LiSc15Ag2Se16S8 (space group P-3)
functional: ML-r2SCAN
electron Frohlich coupling: 1.69

Cs2NaRhF6 (space group Fm-3m)
functional: ML-r2SCAN
electron Frohlich coupling: 7.6

K$_{3}$Tb$_{2}$H$_{3}$Pb$_{2}$F$_{16}$ (space group P1, no. 1)
functional: ML-r2SCAN
electron Frohlich coupling: 11.5

CdAl$_{2}$O$_{4}$ (space group Fd-3m, no. 227)
functional: ML-r2SCAN
electron Frohlich coupling: 1.46